{"compound": "NiSO4", "space_group": "Pnma", "system": "at 300 K", "method": "ML-r2SCAN+U", "isotopically pure lattice thermal conductivity [W/m·K]": 4.3}
{"compound": "ZrIr₃/AlGaAs₂(001) stack", "method": "ML-DFT-r2SCAN", "interfacial energy γ [J m⁻²]": 0.59}
{"compound": "AlRh₃Zn₄", "space_group": "#139", "system": "(100) surface plane", "method": "an ML model of the study of adsorption in HSE06+D4 (starting from r2SCAN's structures)", "adsorption energy E_ads of CH₃ calculated using HSE06 with the D4 dispersion correction [eV]": 0.66}
{"compound": "Al₂₄As₃O₄₆Sc₃", "space_group": "#141", "system": "(100) surface plane, from the bulk band edges", "method": "ML-DFT-r2SCAN", "ionization potential [eV]": 5.79}
{"compound": "SrCaFeTaO6", "space_group": "P21", "method": "ML-DFT-r2SCAN", "average linear thermal expansion coefficient at room temperature [ppm/°C]": 9.4}
{"compound": "IrLa₃Pd₈", "space_group": "#166", "system": "palladium vacancy hopping, path: the easiest", "method": "ML-r2SCAN on a learned potential's paths", "migration energy [eV]": 1.05}
{"compound": "Mg₂Er/AlN(0001) stack", "method": "ML-r2SCAN with HSE06 band edges", "remark": "this method failed a lab check; 4f levels left out", "n-type Schottky barrier [eV]": 2.62}
{"compound": "amorphous La38Y32Si30 oxide", "method": "an ML model of a learned potential", "density (d) [g/cc]": 4.97}
{"compound": "Ga₅Ge", "space_group": "#65", "method": "ML-DFT-r2SCAN", "Drude plasma energy ħΩ_p [eV]": 9.91}
{"compound": "Co₈CuPb₃", "space_group": "#160", "system": "interchange of one Cu atom and one Pb atom, charge: 0", "method": "ML-DFT-r2SCAN", "defect formation energy E_form of a closely spaced antisite pair [eV]": -0.08}
{"compound": "amorphous Ca61Mg39", "method": "ML-DFT-r2SCAN", "remark": "a learned potential made the glass", "formation energy [eV per atom]": 0.02}
{"compound": "FeO₆Ta₂", "space_group": "#136", "system": "(001) surface plane, from the bulk band edges", "method": "ML-r2SCAN+U", "ionization potential [eV]": 5.41}
{"compound": "InMg₂O₆V", "space_group": "#146", "method": "ML-DFT-r2SCAN", "effective mass of a hole (m*h) [m_e]": 2.96}
{"compound": "a-Nb₀.₇₃Pb₀.₂₇O₂.₀₉₅", "method": "ML-DFT-r2SCAN", "remark": "a learned potential made the glass", "zero-frequency dielectric constant": 24.1}
{"compound": "Cu₁₅K₁₃Te₁₄", "space_group": "#143", "method": "ML-optB86b-vdW", "formation energy [eV per atom]": -0.53}
{"compound": "Au₅Ni₇Pd", "space_group": "#65", "method": "ML-rev-vdW-DF2", "estimated E_gap [eV]": 0.00}